Every entry in this file is a machine-learned estimate of what the listed functional would return, not a calculated or measured result. Some random noise has been added.

Going by ML-HSE, the complex binding energy (positive means attraction) for neutral pair from neutral constituents for Pt on W's site next to Ru on W's site in 2H-WSe2 (P63/mmc) should be 1.3 eV.
If ML-HSE is used for an arsenic atom occupying a sulfur lattice site neighboring an arsenic atom occupying a zinc lattice site in zinc-blende ZnS (F-43m, no. 216), the resulting binding energy (positive if they attract) (between neutral defects) is 3.77 eV.
ML-HSE pair stabilization energy (energy saved by combining two neutral defects into a neutral complex) for a pair of adjacent defects in ML tungsten diselenide comprising Na on the W sublattice and Pd at a site normally held by W: 1.5 eV.
For reference, the ML-HSE pair binding energy for S at a site normally held by Mo adjacent to an extra Fe atom on the monolayer in ML molybdenum ditelluride (remark: all defects neutral) is 1.6 eV.
For reference, the ML-HSE binding energy (energy cost of separating the pair) for neutral defects for a nearest-neighbor F_O–Cu_Sc pair in cubic scandium oxide is 4.9 eV.
